Values estimated by a neural network (not calculations)

TcC4H6S4 (space group #12) | ML-r2SCAN and r2SCAN+rVV10 | electronic permittivity: 4.52
Ag47InS24 (space group #38) | ML-r²SCAN | electronic permittivity: 8.6
K2Ba6TaBO11 (space group Fm-3m) | ML-r²SCAN | electronic permittivity by r2SCAN: 3.53
CaSi16O32 (space group P2/m) | ML-r²SCAN | electronic permittivity by r2SCAN: 2.37